Surrogate-model predictions

surrogate r2SCAN+rVV10 predicts that Ca(111)/Hf-terminated SrHfO3(010) (remark: this method failed a lab check: a work of adhesion's change between two substrates) has a work of separation of 1.3 J/m².
surrogate r2SCAN+rVV10 gives Al3Sc(111)/TiAl-terminated Ti3AlN(001) (remark: this method has passed no lab check, and failed one on pairs that react) a work of separation of 2.51 J/m².
surrogate r2SCAN+rVV10 gives the NiGe(001) [Pnma]/FeP2(010) [Pnnm] interface (remark: this method failed a lab check: work of separation) a work of separation of 2.17 J/m².
surrogate r2SCAN+rVV10 gives P63/mmc Cr2AlC(0001) on P3221 SiO2(10-10) (remark: this method failed a lab check: work of separation) a work of separation of 3.28 J/m².
surrogate r2SCAN+rVV10 predicts that I41/amd Sn(100) on Imma Ca3GeO(110) (remark: this method failed a lab check: work of separation) has a work of separation of 1.39 J/m².
surrogate r2SCAN+rVV10 predicts that the LaRu2(111) [Fd-3m]/LaRh2(111) [Fd-3m] interface has a work of separation of 3.33 J/m².
surrogate r2SCAN+rVV10 predicts that the NaBiO3(0001) [R-3]/Si(110) [Fd-3m] interface has a work of separation of 2.86 J/m².
surrogate r2SCAN+rVV10 predicts that P6/mmm YB2(10-11) on I4/mmm MoSi2(001) has a work of separation of 2.73 J/m².
surrogate r2SCAN+rVV10 gives the Ta(100) [Im-3m]/Cu(110) [Fm-3m] interface a work of separation of 4 J/m².
surrogate r2SCAN+rVV10 predicts that the GaSb(110) [F-43m]/Bi2Sn2O7(110) [Fd-3m] interface has a work of separation of 0.6 J/m².
surrogate r2SCAN+rVV10 predicts that the Pb(100) [Fm-3m]/Cu2HgGeS4(001) [I-42m] interface (remark: this method failed a lab check: work of separation) has a work of separation of 0.55 J/m².
surrogate r2SCAN+rVV10 predicts that Imma Ca3GeO(121) on Pnma Ca3SiO(001) has a work of separation of 2.04 J/m².
surrogate r2SCAN+rVV10 gives I4/mmm Y2BiO2(001) on Pm-3m TiRe(111) a work of separation of 2.88 J/m².
surrogate r2SCAN+rVV10 gives P63/mmc LiO(10-12) on Immm Na2PtO2(010) a work of separation of 1.54 J/m².
surrogate r2SCAN+rVV10 predicts that the LaCuOSe(100) [P4/nmm]/CuInSe2(110) [I-42d] interface has a work of separation of 0.52 J/m².
surrogate r2SCAN+rVV10 predicts that the Zr5Ge3(10-10) [P6_3/mcm]/Sb2Se3(101) [Pnma] interface (remark: this method failed a lab check: work of separation) has a work of separation of 2.83 J/m².